Surrogate-model predictions

{"formula": "4H-SiC", "case": "nearest-neighbor pair of a Zn atom occupying a Si site and substitutional Sc on the Si sublattice", "xc": "ML-predicted HSE06", "remark": "shallow levels aren't counted", "energy of the -1/-2 transition below the conduction band bottom [eV]": 2.14}
{"formula": "alpha-BeO", "case": "interstitial H next to interstitial N", "xc": "estimated HSE06", "remark": "shallow levels aren't counted", "+3/+2 transition level relative to the CBM (downward) [eV]": 9.23}
{"formula": "polar orthorhombic HfO2", "case": "In atom occupying a Hf site next to a N_O substitution", "xc": "ML-predicted HSE06", "remark": "shallow levels aren't counted", "E_C − ε(+4/+3) [eV]": 4.86}
{"formula": "beta-Ga2O3", "sg": "C2/m", "case": "complex of substitutional Ni on the Ga sublattice and a Ga atom at an interstitial site", "xc": "ML-predicted HSE06", "remark": "shallow levels aren't counted", "charge transition level (+2/0) below the conduction band minimum [eV]": 0.11}